compound; symmetry; method; shear modulus of elasticity [GPa]
Cs2FrAsS3; P-1; ML-r2SCAN+rVV10; 6.0